Machine-learning estimates, not calculations

Formula; Method; Remark; Work per unit area to separate the interface into two free surfaces [J m-2]
NiB(010) with a Li(111) overlayer; surrogate r²SCAN+rVV10; -; 2.32
InF₃(0001) with a NdZn(110) overlayer; surrogate r²SCAN+rVV10; this method failed a lab check: work of separation; 2.37
P4132 Nb3Al2C(100) on I4/mcm W5Si3(110); surrogate r²SCAN+rVV10; -; 4.4
Pm-3m NiAl(111) on Fm-3m HfO2(111); surrogate r²SCAN+rVV10; this method failed a lab check: work of separation; 1.28